Formula, Space group, Theory, Result
Ag2HfO3, P1, ML-r2SCAN, mh 2.50 m0
Ag5TcO6, "C2/m, No. 12", ML-r2SCAN, mh 1.29 m0
FeWO4F, C2/c, ML-r2SCAN+U, mh 4.3 m0
Ca2MnNbO6, "P21/c, No. 14", ML-r2SCAN+U+rVV10, mh 1.48 m0
Cs4Sb2Te5, "Cm, No. 8", ML-r2SCAN+rVV10, mh 2.19 m0
In2BrCl, Pmc21, "ML-HSE06 with spin-orbit coupling where it matters, averaged at 300 K", HSE06 mean hole effective mass mh* 0.42 m0
KTi4Cl11, P1, ML-r2SCAN+U+rVV10, mh 8.9 m0
Hg2Bi3SbTe2O14, P1, ML-r2SCAN, mh 3.08 m0